Values estimated by a neural network for known or invented materials (not calculations):

* KTaO$_{3}$(110)/AgGaS$_{2}$(101) heterojunction: ML-r2SCAN+rVV10 with HSE06 band edges valence offset (film less substrate) -2.32 eV
* YNbO$_{4}$(010)/TlSe(100) heterojunction: ML-r2SCAN+rVV10 with HSE06 band edges valence offset (film less substrate) -2.96 eV
* SrHBr(001)/Sr$_{2}$NBr(10$\bar{1}$4) heterojunction: ML-r2SCAN+rVV10 with HSE06 band edges valence offset (film less substrate) -3.11 eV
* Ba$_{2}$ZrS$_{4}$(001)/Cu$_{2}$O(110) heterojunction: ML-r2SCAN+rVV10 with HSE06 band edges valence offset (film less substrate) -0.81 eV
* CdF$_{2}$(111)/FeSe$_{2}$(010) heterojunction: ML-r2SCAN+rVV10 with HSE06 band edges valence offset (film less substrate) -4.25 eV
* BaZnO$_{2}$(10$\bar{1}$0)/AlP(111)A heterojunction, lattice match 2: ML-r2SCAN+rVV10 with HSE06 band edges valence offset (film less substrate) -1.65 eV
* Pnma NaMgF3(010) on Cm ScAl3N4(010) [wurtzite (11-20)]: ML-r2SCAN+rVV10 with HSE06 band edges valence offset (film less substrate) -4.24 eV
* Fd-3m Si(110) on Pm-3m BaSnO3(100), fit 4: ML-r2SCAN+rVV10 with HSE06 band edges valence offset (film less substrate) 2.56 eV
* BeO(10$\bar{1}$0)/Se(10$\bar{1}$0) heterojunction: ML-r2SCAN+rVV10 with HSE06 band edges valence offset (film less substrate) -2.98 eV
* BaAl$_{2}$O$_{4}$(0001)/MgAl$_{2}$C$_{2}$(0001) heterojunction: ML-r2SCAN+rVV10 with HSE06 band edges valence offset (film less substrate) -3.91 eV
* CoO(100)/CuBr(100) heterojunction: ML-r2SCAN+rVV10 with HSE06 band edges valence offset (film less substrate) -0.29 eV
* LaSeF(10$\bar{1}$0)/rhombohedral LaAlO$_{3}$(10$\bar{1}$4) heterojunction: ML-r2SCAN+rVV10 with HSE06 band edges valence offset (film less substrate) 1.89 eV
* RbDyO$_{2}$(0001)/Rb$_{2}$SnCl$_{6}$(111) heterojunction: ML-r2SCAN+rVV10 with HSE06 band edges (remark: 4f levels left out) valence offset (film less substrate) 2.71 eV
* CaS(100)/CsS(101) heterojunction: ML-r2SCAN+rVV10 with HSE06 band edges valence offset (film less substrate) -0.30 eV
* CaMg$_{2}$N$_{2}$(0001)/SnWO$_{4}$(010) heterojunction: ML-r2SCAN+rVV10 with HSE06 band edges valence offset (film less substrate) 0.90 eV
* KPrO$_{2}$(0001)/Sr$_{2}$Ta$_{2}$O$_{7}$(010) heterojunction: ML-r2SCAN+rVV10 with HSE06 band edges (remark: 4f levels left out) valence offset (film less substrate) 3.02 eV
* Ge(110)/ScAl$_{3}$Sb$_{4}$(010) [Cm] [wurtzite (11-20)] heterojunction: ML-r2SCAN+rVV10 with HSE06 band edges valence offset (film less substrate) 0.66 eV
* Ibam Ba2ZnAs2(110) on C2/c Nb2O5(100): ML-r2SCAN+rVV10 with HSE06 band edges valence offset (film less substrate) 3.96 eV
* cubic ZnS(110)/MgS(100) heterojunction: ML-r2SCAN+rVV10 with HSE06 band edges valence offset (film less substrate) 0.20 eV
* Si$_{2}$N$_{2}$O(110)/ZnSnF$_{6}$(01$\bar{1}$2) heterojunction: ML-r2SCAN+rVV10 with HSE06 band edges valence offset (film less substrate) 2.83 eV
* RbI(100)/BiOF(001) heterojunction: ML-r2SCAN+rVV10 with HSE06 band edges valence offset (film less substrate) 1.44 eV
* PbTi$_{3}$O$_{7}$(001)/LaTaO$_{4}$(011) heterojunction, lattice match 2: ML-r2SCAN+rVV10 with HSE06 band edges valence offset (film less substrate) 0.93 eV
* Ga$_{2}$AsP(100) [zincblende (110)]/zinc-blende MgTe(110) heterojunction: ML-r2SCAN+rVV10 with HSE06 band edges valence offset (film less substrate) 0.84 eV
* I4mm Pb2ZrTiO6(110) [perovskite (100)] on R-3c RhF3(10-14): ML-r2SCAN+rVV10 with HSE06 band edges valence offset (film less substrate) 0.61 eV
* TiO$_{2}$(110) [P4$_{2}$/mnm]/Ga$_{2}$Se$_{3}$(010) heterojunction: ML-r2SCAN+rVV10 with HSE06 band edges valence offset (film less substrate) -2.47 eV
* MgV$_{2}$O$_{6}$(001)/TiS$_{3}$(10$\bar{1}$) heterojunction: ML-r2SCAN+rVV10 with HSE06 band edges valence offset (film less substrate) -2.32 eV
* AlInN$_{2}$(010) [wurtzite (10-10)]/SiGe(110) heterojunction: ML-r2SCAN+rVV10 with HSE06 band edges valence offset (film less substrate) -1.87 eV
* BaZrO$_{3}$(100)/Y$_{2}$Si$_{2}$O$_{7}$(110) heterojunction: ML-r2SCAN+rVV10 with HSE06 band edges valence offset (film less substrate) 0.84 eV
* GaF$_{3}$(01$\bar{1}$2)/Rb$_{2}$PbCl$_{6}$(100) heterojunction: ML-r2SCAN+rVV10 with HSE06 band edges valence offset (film less substrate) -5.54 eV
* cubic HfO$_{2}$(110)/HfS$_{2}$(0001) heterojunction: ML-r2SCAN+rVV10 with HSE06 band edges valence offset (film less substrate) 0.45 eV
* MgF$_{2}$(100)/SrNb$_{2}$O$_{6}$(010) heterojunction: ML-r2SCAN+rVV10 with HSE06 band edges valence offset (film less substrate) -2.57 eV
* BaTe$_{3}$(100)/trigonal SiO$_{2}$(01$\bar{1}$1) heterojunction: ML-r2SCAN+rVV10 with HSE06 band edges valence offset (film less substrate) 3.92 eV